Please note that all values here are machine-learned estimates of the indicated method's results, not actual calculations or measurements. Some random noise has been added.

Method: ML-predicted HSE06 hybrid DFT; property: binding energy (positive if they attract) (between neutral defects); structure: Li on Ge's site next to interstitial vanadium in zinc-blende SiGe (F-43m, an ordered alloy); value: 2.41 eV.
Within the ML-predicted r2SCAN meta-GGA approximation, the interface segregation energy (referenced to the dopant inside the semiconductor, negative if the best interface site attracts it) for a single Fe interstitial at the interface between Ag (fcc) and Ge(001) (remark: an idealized interface) takes the value about -1.7 eV.
The ML-predicted HSE06 hybrid DFT number for the complex binding energy (neutral defects, isolated defects minus complex) of O$_{i}$–Cu$_{Ge}$ in zincblende SiGe (an ordered alloy) is 0.8 eV.
The table lists the ML-predicted r2SCAN meta-GGA segregation energy per atom (most stable interface position minus a position inside the semiconductor) for N on a host lattice site at an interface site in the a-Hf2La2O7/Si(001) stack (remark: an idealized interface; a learned potential made the glass) as -1.77 eV.
Modelling Be on the Ge sublattice placed at the Mg-on-Ge(001) interface (remark: an idealized interface) with ML-predicted r2SCAN meta-GGA, one finds that the best-site segregation energy is -0.4 eV.
The ML-predicted r2SCAN meta-GGA functional places the relaxed work of separation (cost per unit area of detaching the film, with the impurity on the more favourable face) for the interface between Ag(111) and MoO2(010) containing Cl at a coverage of 1/2 ML (remark: not checked against measurements) at about 0.11 J/m2.
With exchange and correlation described by ML-predicted r²SCAN+rVV10, the work of separation for an overlayer of TiAl(101) on polar orthorhombic hafnia-structured HfO2(210) with 11.4 atoms/nm² of Si at the buried interface (remark: this method failed a lab check: a work of adhesion's change between two substrates) is about 1.4 J/m2.
The relaxed work of separation (impurity left on the energetically preferred surface) for the Sb(0001)-on-LaPO4(010) interface carrying O at 12.4 atoms per nm² (remark: this method failed a lab check: a work of adhesion's change between two substrates), according to ML-predicted r²SCAN+rVV10, is 0.4 J/m2.
Density functional theory with ML-predicted HSE06 hybrid DFT puts the binding energy E_b (neutral defects, > 0 is attractive) for silicon-site vanadium adjacent to silicon-site bromine in zinc-blende SiGe (compositionally ordered alloy) at 1.40 eV.
Based on ML-predicted HSE06 hybrid DFT, the binding energy E$_{b}$ (energy released on pairing) for neutral defects for Au on Hf's site next to interstitial Co in monoclinic HfO2 (P21/c) is estimated at 5.0 eV.
The relaxed separation work (lower of the values for leaving the impurity on the film or on the substrate) obtained with ML-predicted r²SCAN+rVV10 for the Pb(001)/RhSi(110) stack with 4.3e14 atoms/cm² of Mn between the layers (remark: this method has passed no lab check, and failed one on pairs that react) is 1.9 J/m2.
The ML-predicted HSE06 hybrid DFT prediction for the pair binding energy (positive = bound) for neutral pair from neutral constituents of a defect pair of the Ni interstitial and the Mo interstitial in monoclinic HfO$_{2}$ (P2$_{1}$/c) is -0.2 eV.
